Estimated by a model fitted to DFT

{"compound": "Cmcm YSi(111) on Pmn21 WTe2(001)", "method": "ML-r2SCAN+rVV10", "work of interfacial separation [J/m²]": 0.76}
{"compound": "Pm-3m Cu3Au(100) on P2/c InTaO4(110)", "method": "ML-r2SCAN+rVV10", "remark": "this method failed a lab check: work of separation", "work of interfacial separation [J/m²]": 1.57}
{"compound": "Tl(0001) on a VN(001) substrate", "method": "ML-r2SCAN+rVV10", "remark": "this method has passed no lab check, and failed one on pairs that react", "work of separation (WoS) [J/m²]": 0.89}
{"compound": "Cmcm VB(010) grown on P6_3/mmc YCuO2(11-20)", "method": "ML-r2SCAN+rVV10", "remark": "this method failed a lab check: work of separation", "work of interfacial separation [J/m²]": 2.58}
{"compound": "P6_3/m Nb3Se4(10-10) grown on Pm-3m NbO(110)", "method": "ML-r2SCAN+rVV10", "work of interfacial separation [J/m²]": 1.4}
{"compound": "Fm-3m Ni(111) grown on P-3m1 CaMg2As2(10-11)", "method": "ML-r2SCAN+rVV10", "remark": "this method failed a lab check: work of separation", "work of interfacial separation [J/m²]": 1.53}
{"compound": "P4/mmm FePt(100) grown on Cmce LaOS(201)", "method": "ML-r2SCAN+rVV10", "remark": "this method failed a lab check: work of separation", "work of interfacial separation [J/m²]": 1.73}
{"compound": "Fm-3m InTe(111) grown on Fd-3m LuRh2(100)", "method": "ML-r2SCAN+rVV10", "work of interfacial separation [J/m²]": 2.6}